Approximate values: calculated results with some random noise added.

Result for the Sn–Si complex (Sn_C–Si_C) in cubic diamond (carbon), approximate hybrid DFT (HSE06) level, Eb for EF at midgap (energy cost of separating the pair): about -3.3 eV.
Estimated segregation energy per point defect for a Σ27(115) grain boundary in Cu, second form, with O for its roomy atom (approximate DFT (r2SCAN)): -0.7 eV.
The approximate DFT (r2SCAN) change in the band offsets of AlAs relative to GaAs for In replacing Al or Ga at the interface of AlAs grown on GaAs(001) (1.56×10¹⁴ cm⁻²) is about 0.02 eV.
Evaluating the bulk-to-interface segregation energy ΔE_seg (GaAs bulk reference) for Zn replacing Al or Ga at the interface of AlAs grown on GaAs(001) (1.56×10¹⁴ cm⁻²) with approximate DFT (r2SCAN) gives about 0.06 eV.
Turning to the Y–Be complex (Y_Al–Be_Al) in wurtzite aluminium nitride, the approximate PBE0 acceptor ionization energy (0/-) amounts to about 1.35 eV.
Approximate PBE0 predicts the charge-state transition level (2-/4-) referenced to the VBM for a Zr vacancy defect (Vac_Zr) in zircon-type ZrSiO4 (remark: v_Zr(-4) may not be converged) to be about 2.03 eV.
